Machine-learning estimates, not calculations

Q: What does surrogate HSE06 give for a complex of Ge on the In sublattice and Li substituting for In at nearest-neighbour separation in cubic In2O3 (remark: shallow levels aren't counted)?
A: The transition level above valence band (0/-1) is 0.99 eV.

Task: estimate the ML-HSE06 result for substitutional B on the Si sublattice paired with Sb in place of one Si atom in α-quartz SiO2 (remark: shallow levels aren't counted).
Answer: transition level above valence band (0/-2) 5.64 eV

Task: estimate the surrogate HSE06 result for a nearest-neighbor pair of silicon substituting for carbon and bismuth at a silicon site in 4H-SiC (remark: shallow levels aren't counted).
Answer: E(+2/+1) − E_VBM 0.08 eV

Task: estimate the surrogate HSE06 result for a complex of a Ge_Zr substitution and substitutional I on the O sublattice in monoclinic ZrO2 (remark: shallow levels aren't counted).
Answer: transition level above valence band (+1/-1) 3.72 eV

Task: estimate the ML-estimated HSE06 result for the N_i defect as a nearest neighbour of a vacant Si site in diamond cubic Si (Fd-3m) (remark: shallow levels aren't counted).
Answer: +1/0 thermodynamic level (from VBM) 0.29 eV

Task: estimate the ML-HSE06 result for the Mo_In-Y_In complex in zinc-blende InP (remark: shallow levels aren't counted).
Answer: +1/0 thermodynamic level (from VBM) 1.12 eV

Task: estimate the estimated HSE06 result for Cl on O's site next to interstitial Li in bixbyite Y2O3 (remark: shallow levels aren't counted).
Answer: (+1/0) level measured from the valence band maximum 4.84 eV

Task: estimate the ML-estimated HSE06 result for the S_O-Y_Hf pair in monoclinic HfO2 (P21/c) (remark: shallow levels aren't counted).
Answer: +1/-1 level relative to the VBM 2.29 eV

Q: What does ML-HSE06 give for Be at a site normally held by Ge directly beside Sn occupying one Ge site in α-quartz GeO2 (remark: shallow levels aren't counted)?
A: The +1/0 charge-state transition energy above the VBM is 0.83 eV.

Q: What does surrogate HSE06 give for an extra, interstitial Be atom beside O in place of one N atom in bulk hexagonal BN (remark: shallow levels aren't counted)?
A: The position of the 0/-1 level above the VBM is 5.01 eV.

Task: estimate the surrogate HSE06 result for Mo on Al's site next to interstitial Be in α-Al2O3 (remark: shallow levels aren't counted).
Answer: transition level for +2/+1 relative to the VBM 4.53 eV

Q: What does surrogate HSE06 give for In on Ga's site next to interstitial Cr in wurtzite GaN (remark: shallow levels aren't counted)?
A: The transition level above valence band (+2/+1) is 1.66 eV.

Q: What does estimated HSE06 give for an extra N atom between lattice sites directly beside P substituting for Hf in Hf0.5Zr0.5O2 in hafnia's polar orthorhombic form, with Hf and Zr in alternate (001) planes (remark: shallow levels aren't counted)?
A: The location of ε(+3/+2) above the valence band edge is 1.87 eV.

Task: estimate the surrogate HSE06 result for the Be_Ga-Lu_Ga pair in β-Ga2O3 (remark: shallow levels aren't counted).
Answer: energy of the 0/-1 transition above the valence band top 1.23 eV

Task: estimate the ML-HSE06 result for Ag at a site normally held by Ge immediately neighbouring the S_Ge substitutional defect in diamond-cubic Ge (Fd-3m) (remark: shallow levels aren't counted).
Answer: E(+1/0) − E_VBM 0.15 eV

Task: estimate the ML-HSE06 result for Ag on Mg's site next to Al on Mg's site in MgO (Fm-3m) (remark: shallow levels aren't counted).
Answer: +1/0 ionization level above the VBM 1.93 eV